# Output of a DFT surrogate (not first-principles results)

We ran ML-HSE06 on Na2Zr12O25 (P1) (remark: without LO-TO splitting) and found that its top zone-centre optical mode is 832 cm^-1.